Estimates, from a fitted model

For each compound: ML-estimated bandgap [eV]; ML-estimated formation enthalpy [eV atom⁻¹]; ML-estimated volume per atom [Å³]; ML-estimated Debye temperature [K]; ML-estimated melting temperature T_m [kelvin]
Rb2TlDyO4, 2.81 -2.10 17.01 290 1600
Al3Ge2Rb7S12, 3.26 -1.34 28.5 200 1100
EuO4S, 3.91 -2.55 12.63 370 1200
CsO7Se2V, 2.70 -1.59 16.47 260 830
BeCdSi2N4 (I-42m), 4.31 -1.02 9.99 740 1900
CrFeO8Te2, 2.00 -1.52 11.97 440 1300
Ge0.12Pb0.9Se0.88S0.1, 0.32 -0.45 28.2 170 1100
CuNd2O6Ti, 1.78 -3.10 11.89 430 2100